At the ML-HSE06 + SOC level, an In0.375Al0.5625Ga0.0625P/AlAs0.5Sb0.5 heterostructure grown on In0.25Ga0.75As(001) (remark: this method failed a lab check) shows a CBO (AlAs0.5Sb0.5 − In0.375Al0.5625Ga0.0625P) of 0.2 eV.

According to ML-HSE06 + SOC, an AlAs0.9375P0.0625/In0.0625Ga0.9375As0.1875P0.8125 heterostructure grown on GaP(001) (remark: this method failed a lab check) has a CBO (In0.0625Ga0.9375As0.1875P0.8125 − AlAs0.9375P0.0625) of 0.5 eV.

According to ML-HSE06 + SOC, an In0.125Ga0.875As0.1875Sb0.8125/In0.25Ga0.75As heterostructure grown on GaSb(001) (remark: this method failed a lab check) has a CBO (In0.25Ga0.75As − In0.125Ga0.875As0.1875Sb0.8125) of -0.5 eV.

According to ML-HSE06 + SOC, In0.9375Al0.0625As/CdS0.75Se0.125Te0.125 on GaSb(001) (remark: this method failed a lab check) has a CBO (CdS0.75Se0.125Te0.125 − In0.9375Al0.0625As) of 0.3 eV.

According to ML-HSE06 + SOC, an Al0.375Ga0.625As/In0.75Al0.25P heterostructure grown on In0.25Ga0.75As(001) (remark: this method failed a lab check) has a CBO (In0.75Al0.25P − Al0.375Ga0.625As) of 0.0 eV.

At the ML-HSE06 + SOC level, GaP0.3125Sb0.6875/Hg0.3125Zn0.5625Cd0.125S0.125Se0.875 on InP(110) (remark: this method failed a lab check) shows a CBO (Hg0.3125Zn0.5625Cd0.125S0.125Se0.875 − GaP0.3125Sb0.6875) of -0.8 eV.

According to ML-HSE06 + SOC, an AlSb/In0.375Al0.625As0.375Sb0.625 heterostructure grown on GaSb(001) (remark: this method failed a lab check) has a CBO (In0.375Al0.625As0.375Sb0.625 − AlSb) of -0.3 eV.

At the ML-HSE06 + SOC level, an In0.25Ga0.75As0.625P0.375/AlAs0.625P0.375 heterostructure grown on GaAs(001) (remark: this method failed a lab check) shows a CBO (AlAs0.625P0.375 − In0.25Ga0.75As0.625P0.375) of 0.0 eV.

At the ML-HSE06 + SOC level, a Cd0.1875Mg0.8125S/Cd0.25Mg0.75S heterostructure grown on GaAs(110) (remark: this method failed a lab check) shows a CBO (Cd0.25Mg0.75S − Cd0.1875Mg0.8125S) of -0.1 eV.

At the ML-HSE06 + SOC level, Ge/Al0.25Ga0.75Sb on InP0.75Sb0.25(001) (remark: this method failed a lab check) shows a CBO (Al0.25Ga0.75Sb − Ge) of 1.0 eV.

According to ML-HSE06 + SOC, a Cd0.1875Mg0.8125S/In0.375Al0.3125Ga0.3125P heterostructure grown on AlP(001) (remark: this method failed a lab check) has a CBO (In0.375Al0.3125Ga0.3125P − Cd0.1875Mg0.8125S) of 0.0 eV.

According to ML-HSE06 + SOC, a Sn/Al0.75Ga0.25As heterostructure grown on Si0.5Ge0.5(001) (remark: this method failed a lab check) has a CBO (Al0.75Ga0.25As − Sn) of 0.1 eV.

At the ML-HSE06 + SOC level, an AlP0.5Sb0.5/AlAs0.25Sb0.75 heterostructure grown on InAs0.625P0.375(110) (remark: this method failed a lab check) shows a CBO (AlAs0.25Sb0.75 − AlP0.5Sb0.5) of 0.3 eV.

At the ML-HSE06 + SOC level, InP/AlAs0.375Sb0.625 on AlAs(001) (remark: this method failed a lab check) shows a CBO (AlAs0.375Sb0.625 − InP) of 0.2 eV.

According to ML-HSE06 + SOC, a Si0.25Ge0.75/Si0.5625Ge0.4375 heterostructure grown on GaAs(110) (remark: this method failed a lab check) has a CBO (Si0.5625Ge0.4375 − Si0.25Ge0.75) of -0.2 eV.

At the ML-HSE06 + SOC level, ZnS0.3125Se0.6875/In0.5Al0.5As0.8125P0.1875 on ZnS0.375Te0.625(110) (remark: this method failed a lab check) shows a CBO (In0.5Al0.5As0.8125P0.1875 − ZnS0.3125Se0.6875) of 0.3 eV.